ZnCdSe (Zn content 31.25%)–In0.1875Al0.8125As0.75Sb0.25 heterointerface on InP(001) by ML-HSE06+SOC (remark: this method failed a lab check) -> hole barrier from the first layer into the second -0.78 eV
In0.6875Al0.0625Ga0.25As–In0.875Al0.125As0.9375P0.0625 heterointerface on GaSb(001) by ML-HSE06+SOC (remark: this method failed a lab check) -> hole barrier from the first layer into the second 0.11 eV
cadmium sulfide–Al0.125Ga0.875As0.625Sb0.375 heterointerface on InP(001) by ML-HSE06+SOC (remark: this method failed a lab check) -> hole barrier from the first layer into the second -1.70 eV
AlAsSb (Sb content 50%)–Al0.4375Ga0.5625As0.25Sb0.75 heterointerface on InP(001) by ML-HSE06+SOC (remark: this method failed a lab check) -> hole barrier from the first layer into the second -0.55 eV
In0.1875Al0.8125N/In0.0625Al0.25Ga0.6875N on GaN(10−10) by ML-HSE06+SOC (remark: this method failed a lab check) -> hole barrier from the first layer into the second -0.25 eV
GaP/Al0.25Ga0.75P on Ge(110) by ML-HSE06+SOC (remark: this method failed a lab check) -> hole barrier from the first layer into the second 0.14 eV
In0.5Al0.1875Ga0.3125As/InAs0.8125P0.1875 on In0.375Al0.625As(001) by ML-HSE06+SOC (remark: this method failed a lab check) -> hole barrier from the first layer into the second -0.18 eV
SiGe (Ge content 37.5%)–SiGe (Ge content 68.75%) heterointerface on Si0.90625Sn0.09375(001) by ML-HSE06+SOC (remark: this method failed a lab check) -> hole barrier from the first layer into the second -0.28 eV
In0.3125Al0.6875P/In0.0625Al0.875Ga0.0625As on GaAs(001) by ML-HSE06+SOC (remark: this method failed a lab check) -> hole barrier from the first layer into the second -0.37 eV
Si0.625Ge0.375/In0.1875Ga0.8125As0.6875P0.3125 on GaAs(001) by ML-HSE06+SOC (remark: this method failed a lab check) -> hole barrier from the first layer into the second 0.21 eV
AlSb/CdSe0.875Te0.125 on GaSb(001) by ML-HSE06+SOC (remark: this method failed a lab check) -> hole barrier from the first layer into the second 0.96 eV
AlGaAs (Al content 43.75%)–gallium phosphide heterointerface on GaAs0.8125Sb0.1875(001) by ML-HSE06+SOC (remark: this method failed a lab check) -> hole barrier from the first layer into the second -0.02 eV
GaAs/In0.0625Al0.5625Ga0.375As0.4375Sb0.5625 on InP(001) by ML-HSE06+SOC (remark: this method failed a lab check) -> hole barrier from the first layer into the second -0.06 eV
Si0.46875Ge0.5Sn0.03125–Si0.5625Ge0.34375Sn0.09375 heterointerface on Si0.5Ge0.5(110) by ML-HSE06+SOC (remark: this method failed a lab check) -> hole barrier from the first layer into the second -0.06 eV
HgCdS (Hg content 37.5%)–Hg0.375Cd0.625S0.875Te0.125 heterointerface on MgSe0.875Te0.125(001) by ML-HSE06+SOC (remark: this method failed a lab check) -> hole barrier from the first layer into the second -0.24 eV
In0.5Ga0.5As/GaP0.6875Sb0.3125 on InP(001) by ML-HSE06+SOC (remark: this method failed a lab check) -> hole barrier from the first layer into the second -0.27 eV
In0.1875Al0.0625Ga0.75As/Al0.5625Ga0.4375As on GaAs(110) by ML-HSE06+SOC (remark: this method failed a lab check) -> hole barrier from the first layer into the second 0.39 eV
InGaAs (In content 43.75%)–InGaAs (In content 18.75%) heterointerface on InP(001) by ML-HSE06+SOC (remark: this method failed a lab check) -> hole barrier from the first layer into the second -0.09 eV
MgS0.5625Te0.4375/Hg0.4375Mg0.5625Se0.8125Te0.1875 on GaSb(001) by ML-HSE06+SOC (remark: this method failed a lab check) -> hole barrier from the first layer into the second -0.14 eV
In0.5Ga0.5As0.8125P0.1875–MgSSe (Se content 56.25%) heterointerface on InP(001) by ML-HSE06+SOC (remark: this method failed a lab check) -> hole barrier from the first layer into the second 1.90 eV
GaAsSb (Sb content 50%)–In0.9375Ga0.0625As0.5625P0.4375 heterointerface on GaP0.0625Sb0.9375(001) by ML-HSE06+SOC (remark: this method failed a lab check) -> hole barrier from the first layer into the second 0.53 eV
ZnCdSe (Zn content 25%)–Zn0.3125Cd0.1875Mg0.5Se0.75Te0.25 heterointerface on Hg0.25Mg0.75S(001) by ML-HSE06+SOC (remark: this method failed a lab check) -> hole barrier from the first layer into the second -0.09 eV
In0.5Al0.1875Ga0.3125As/In0.875Ga0.125As0.25P0.75 on InP(001) by ML-HSE06+SOC (remark: this method failed a lab check) -> hole barrier from the first layer into the second 0.20 eV
gallium antimonide–InAsP (P content 50%) heterointerface on In0.55Ga0.45As(001) by ML-HSE06+SOC (remark: this method failed a lab check) -> hole barrier from the first layer into the second 0.95 eV
GaAs0.5625Sb0.4375/AlAs0.125Sb0.875 on GaAs0.3125Sb0.6875(001) by ML-HSE06+SOC (remark: this method failed a lab check) -> hole barrier from the first layer into the second 0.17 eV
InGaSb (In content 31.25%)–Hg0.6875Zn0.3125Se0.0625Te0.9375 heterointerface on InP(001) by ML-HSE06+SOC (remark: this method failed a lab check) -> hole barrier from the first layer into the second 0.34 eV
MgSTe (Te content 75%)–InAsSb (Sb content 43.75%) heterointerface on In0.125Al0.875Sb(001) by ML-HSE06+SOC (remark: this method failed a lab check) -> hole barrier from the first layer into the second -1.22 eV
In0.125Ga0.875As0.1875Sb0.8125–cadmium selenide heterointerface on InAs(001) by ML-HSE06+SOC (remark: this method failed a lab check) -> hole barrier from the first layer into the second 1.36 eV
gallium arsenide–AlAsSb (Sb content 56.25%) heterointerface on InAs(001) by ML-HSE06+SOC (remark: this method failed a lab check) -> hole barrier from the first layer into the second 0.32 eV
InAlP (In content 31.25%)–ZnSSe (Se content 87.5%) heterointerface on GaAs(001) by ML-HSE06+SOC (remark: this method failed a lab check) -> hole barrier from the first layer into the second 0.20 eV
InAsP (P content 6.25%)–In0.375Al0.5625Ga0.0625As heterointerface on In0.75Al0.25As(001) by ML-HSE06+SOC (remark: this method failed a lab check) -> hole barrier from the first layer into the second 0.22 eV
GaAsP (P content 68.75%)–GaAsP (P content 87.5%) heterointerface on GaAs0.1875P0.8125(001) by ML-HSE06+SOC (remark: this method failed a lab check) -> hole barrier from the first layer into the second 0.13 eV